A fitted model's guesses for materials that may not exist (not first-principles results)

ML-BEEF-vdW, on RPBE's structures predicts that a B1 Ir1 Li1(001) slab in Fddd, #70 has a H adsorption energy (BEEF-vdW) of -0.68 eV.

ML-DFT (r2SCAN) predicts that a (130)-oriented surface of strontium orthostannate (Sr2SnO4) in Cmc2_1, #36 has a VBM depth below vacuum of 4.33 eV.

ML-hybrid DFT (HSE06) gives C12H16Cs2N12O16Mn in C2/m, #12 a predicted band-gap energy of 4.15 eV.

ML-DFT (r2SCAN) gives Hf4 Mn1 P3 in Pmm2, #25 a predicted band-gap energy of 0.00 eV.

ML-r2SCAN+U predicts that Ba3 Mo2 O15 Y2 Zr2 in P-4n2, #118 (T/K = 300) has a κL (isotopically pure) of 2.68 W/(m K).

ML-r2SCAN+rVV10 predicts that monolayer Bi2Te3 on TiTe2 has a work of adhesion W_adh for rigid separation of 0.25 J m-2.

ML-DFT (r2SCAN) predicts that zirconium(IV) nitride (Zr3N4) in R3m, #160 has a me* of 0.82 m_0.

ML-hybrid DFT (HSE06) predicts that C4H7N5O2 in P2_1/c, #14 has a predicted band-gap energy of 4.75 eV.

ML-r2SCAN+rVV10 predicts that In1 Te2 Tl2 in Pbam, #55 has a predicted band-gap energy of 0.00 eV.

ML-r2SCAN with HSE06's shift predicts that amorphous Ta59Al21Zr20 oxide (remark: a learned potential made the glass; this method failed a lab check) has a predicted Tauc band gap of 4.81 eV.

ML-DFT (r2SCAN) predicts that Pd and V on each other's sites in Al1 Pd4 Rh2 V2 in P4/mnc, #128 (charge: 0) has an antisite pair formation energy (nearby sites) of 0.49 eV.

ML-DFT (r2SCAN) gives the (20-21) surface of Sc6FePd2 in P-62m a surface energy per unit area of 1.28 J m-2.

ML-hybrid DFT (HSE06) gives glassy Ta–Si–O–N (17.3 at.% Ta, 15.3 at.% Si, 54.6 at.% O and 12.8 at.% N) (remark: a learned potential made the glass) a predicted bandgap energy with band tails included of 3.59 eV.

ML-DFT (r2SCAN) gives LiCdBeGaO4 in Pc a formation enthalpy of -2.12 eV per atom.

ML-r2SCAN+rVV10 gives glassy GeSbP (atomic ratio Ge:Sb:P = 14:33:53) (remark: a learned potential made the glass) a formation energy per atom of 0.12 eV per atom.

ML-DFT (r2SCAN) gives melt-quenched amorphous ZrTiB (atomic ratio Zr:Ti:B = 52:15:33) (remark: a learned potential made the glass; the modulus is about 15% above a fully relaxed glass's) a modulus of elasticity in tension of 122 GPa.

ML-DFT (r2SCAN) gives Au2 Ho5 Sb1 in R3m, #160 a ħω_p of 1.85 eV.

ML-hybrid DFT (HSE06) gives Cl6 In2 Sc1 Tl1 in Fm-3m, #225 a predicted band-gap energy of 3.96 eV.

ML-DFT (r2SCAN) predicts that Fe6 Ga6 Lu1 in Immm, #71 has a predicted band-gap energy of 0.00 eV.

ML-HSE06 with spin-orbit coupling where it matters, averaged at 300 K, over all directions predicts that ZnBeS2 in I-42d has a ⟨mh*⟩ (HSE06) of 0.75 m_0.

ML-r2SCAN with HSE06's shift gives glassy Hf–Mg–Al–O (27.5 at.% Hf, 6.4 at.% Mg, 1.8 at.% Al and 64.2 at.% O) (remark: a learned potential made the glass; this method failed a lab check) a predicted Tauc band gap of 5.56 eV.

ML-r2SCAN+rVV10 predicts that the Pt (111)/W2C (101) (ζ-Fe2N structure) interface (remark: this method failed a lab check) has a W_sep of 4.42 J m-2.

ML-DFT (r2SCAN) gives Ni1 Rh1 Ru2 Sr1 in P4/nmm, #129 an elastic shear modulus of 54 GPa.

ML-DFT (r2SCAN) gives the (011) surface of Cu3Se2Br in Cc a surface energy per unit area of 0.27 J m-2.